To the reader: each result here is what a machine-learned model estimates the named functional would give, not a calculation or measurement. Some random noise has been added.

System: the $\mathrm{H_{Si}}$–$\mathrm{Co_{i}}$ center in zincblende SiGe (chemically ordered alloy); functional: surrogate HSE06; binding energy of the complex for neutral pair from neutral constituents (positive means attraction): about 2.6 eV.
[surrogate r2SCAN+rVV10] The work of separation for Sn(100) bonded to Hf-terminated aluminium diboride-type HfB₂(0001) with 5.9 C atoms per square nanometre in between (remark: this method has passed no lab check, and failed one on pairs that react) is about 2.8 J/m².
For Cu(001) on Al₂O₃(0001) (corundum type) with C impurities at 3.4e14 cm⁻² between them (remark: not checked against measurements), surrogate r2SCAN gives the relaxed work of adhesion as 0.90 J/m².
With surrogate HSE06, the binding energy of the added interstitial for an extra Na atom between lattice sites attached to a single Te2V defect in diamond-cubic germanium (Fd$\bar{3}$m, #227) (remark: all defects neutral) is 1.15 eV.
We consider Be(0001) in contact with Mo-terminated rhombohedral MoB2-type MoB₂(0001) across an interface containing 11.2 atoms/nm² of N (remark: this method has passed no lab check, and failed one on pairs that react), for which the surrogate r2SCAN+rVV10 relaxed work of separation is about 3.3 J/m².
Modelling the Cr_i–Sc_i complex in diamond cubic silicon with surrogate HSE06, one finds that the complex binding energy (neutral defects, isolated defects minus complex) is 1.1 eV.
We report the surrogate HSE06 complex binding energy (neutral defects, positive = bound) for Cl_i–F_O in tetragonal germanium(IV) oxide as 2.6 eV.
As for a vacancy of O next to B on La's site in hexagonal La2O3 (P-3m1), the binding energy of the complex (energy released on pairing) for neutral defects with surrogate HSE06 comes out at 1.0 eV.
The surrogate HSE06 value of the incremental interstitial binding energy for the complex formed when Zn at an interstitial site joins a dopant-vacancy complex of composition GaV in diamond cubic Si (remark: all defects neutral) is 4.6 eV.
Turning to Re at the Sc position neighboring Sb at the O position (ReSc–SbO) in C-type Sc2O3, the surrogate HSE06 pair binding energy (neutral defects, energy released on pairing) amounts to 0.92 eV.
The surrogate r2SCAN prediction for the work of separation (relaxed separated slabs minus the joined interface, per unit area, with the impurity on its preferred side) of Al₃Sc(111) on rutile-type MgF₂(110) with 1.0e15 atoms/cm² of H trapped beneath the film (remark: not checked against measurements) is about 0.21 J/m².
Surrogate r2SCAN puts the bulk-to-interface transfer energy (dopant energy at the best interface site minus that in the semiconductor) for the GdSi₂ (ThSi2 type)/Ge(100) interface with a single Cl interstitial (remark: an idealized interface) at -5.0 eV.
Our surrogate r2SCAN+rVV10 estimate of the film-substrate work of separation (including relaxation, with the impurity remaining on the surface where it is more stable) for the W(110)/B-type pentoxide-type Nb₂O₅(111) boundary decorated with 9.9 F atoms per square nanometre (remark: this method failed a lab check: a work of adhesion's change between two substrates) is about 0.7 J/m².
Surrogate r2SCAN+rVV10 | the Pd(111)/rhombohedral MoB2-type MoB₂(10-14) stack with 8.6e14 atoms/cm² of O between the layers (remark: this method has passed no lab check, and failed one on pairs that react) | relaxed film-substrate work of separation | 1.4 J/m²
Question: For the fluorine vacancy complexed with phosphorus on the calcium site (V$_{F}$–P$_{Ca}$) in cubic CaF$_2$, what is the binding energy (positive if they attract) (between neutral defects) in surrogate HSE06? Answer: 0.84 eV.
Property: overall binding energy; system: a vacancy whose nearest neighbours include three Zn and one Sb in silicon-I (remark: all defects neutral); surrogate HSE06 value: 7.4 eV.
The surrogate HSE06 value of the interstitial trapping energy (energy before capture minus energy after, neutral charge states throughout) for interstitial Ag bound to the Mg2V complex in diamond cubic Si (Fd-3m) is about 3.00 eV.
Question: For a substitutional Bi dopant neighboring a substitutional B dopant in diamond-cubic Ge (Fd-3m, No. 227), what is the binding energy of the complex (neutral pair from neutral constituents, positive means attraction) in surrogate HSE06? Answer: about 1.1 eV.
